Machine-learning estimates, not calculations

Fm-3m ZrC(100) on P4/mcc NbTe4(100) | surrogate r²SCAN+rVV10 | work of separation 0.85 J/m²
cubic LaSn3(100) on top of tetragonal NbP(001) | surrogate r²SCAN+rVV10 | work of separation 3.45 J/m²